All values below are estimates from a machine-learned model of what the named method would give, not calculations or measurements. Some random noise has been added.

Evaluating the binding energy (drop in energy from two distant neutral defects to one neutral pair) for Nb at a site normally held by Si with one Zn atom in place of a host Si atom as its nearest neighbour in SiGe, ordered as zinc blende (the real alloy is random) with ML-predicted HSE06 gives 0.8 eV.
The total cluster binding energy that ML-predicted HSE06 assigns to a vacancy whose nearest neighbours include one Be and one Se in Si (remark: all defects neutral) is 4.6 eV.
Turning to the V(110)/rock salt-type HfC(110) boundary decorated with 6.6e14 S atoms per square centimetre (remark: this method has passed no lab check, and failed one on pairs that react), the ML-predicted r2SCAN+rVV10 relaxed separation work (lower of the values for leaving the impurity on the film or on the substrate) amounts to 2.9 J/m².
Result for Cu(001) on NiSi(011) (MnP structure) with 2.3 atoms/nm² of H between them (remark: not checked against measurements), ML-predicted r2SCAN level, relaxed work of separation: 2.4 J/m2.
Method: ML-predicted r2SCAN; property: segregation energy (final minus initial energy as the dopant leaves the semiconductor interior for the best interface site); structure: an extra Pd atom between lattice sites placed at the PtSn2-on-Si(001) interface (remark: an idealized interface); value: -1.2 eV.
Checked the ML-predicted r2SCAN segregation energy (dopant energy at the best interface site minus that inside the semiconductor) for a single F interstitial placed at the Ti2Pd3-on-SiGe(001) interface (remark: an idealized interface) and got -0.9 eV.
Our ML-predicted HSE06 estimate of the binding energy (neutral pair relative to its separate neutral parts, positive if bound) for the nearest-neighbour configuration of the Se-on-O substitution and substitutional Co on the Ce site in fluorite CeO2 is 2.6 eV.
For the VGe2/Si(111) interface with S at an interstitial site (remark: an idealized interface), the segregation energy (negative when the best interface site is more stable than a site inside the semiconductor) at the ML-predicted r2SCAN level of theory is -2.6 eV.
ML-predicted HSE06 predicts the interstitial trapping energy for the P2V cluster in germanium after capturing the Ta_i defect (remark: all defects neutral) to be about 3.40 eV.
For B-type pentoxide-type Ta2O5(111) covered first with 3.0 atoms/nm² of N and then with Cr(110) (remark: this method failed a lab check: a work of adhesion's change between two substrates), the relaxed adhesion energy (work per area to split the interface, minimized over which surface keeps the impurity) at the ML-predicted r2SCAN+rVV10 level of theory is about 1.5 J/m2.
The ML-predicted HSE06 value of the defect-pair binding energy (all species neutral, positive for attraction) for the 1NN complex of a single Pt interstitial with Si on the Te sublattice in zinc-blende CdTe is 2.3 eV.
The ML-predicted HSE06 binding energy (separated minus paired, all defects neutral) for β-Ga2O3 with a single As atom replacing O sitting right next to substitutional Ca on the Ga site is 0.59 eV.
The ML-predicted HSE06 result for the total binding energy (neutral cluster relative to all its separate neutral parts, positive if bound) of the Sb3SnV cluster in Si is about 5.51 eV.
For the nearest-neighbour configuration of the Ru interstitial and a single O vacancy in tetragonal SrTiO3, ML-predicted HSE06 gives the binding energy (energy released when two neutral defects form a neutral pair) as about 1.8 eV.
For a system consisting of the interface between Co(0001) and CaF2(111) (fluorite structure) containing an amount of Mn equivalent to 0.50 ML (remark: this method failed a lab check: a work of adhesion's change between two substrates), the ML-predicted r2SCAN+rVV10 relaxed separation energy per unit area is about 0.4 J/m².
If you need the relaxed interfacial work of separation for a film of Cu(001) on MgB2(10-11) (aluminium diboride structure) with F at a dose of 6.2e14 cm^-2 at the interface (remark: this method has passed no lab check, and failed one on pairs that react), ML-predicted r2SCAN+rVV10 gives 0.6 J/m2.
Evaluating the relaxed work of separation (impurity left on the energetically preferred surface) for the Re(0001)-on-Mo2C(111) (ζ-Fe2N structure) interface carrying H impurities at 6.1e14 cm⁻² (remark: this method has passed no lab check, and failed one on pairs that react) with ML-predicted r2SCAN+rVV10 gives 3.4 J/m2.
